Surrogate-model predictions

When the Mg_Al substitutional defect and an extra O atom between lattice sites side by side in wurtzite AlN is calculated with ML-predicted HSE06, the fixed-charge binding energy for Mg_Al(-1) + O_i(0) → Mg_Al–O_i(-1) is 0.4 eV.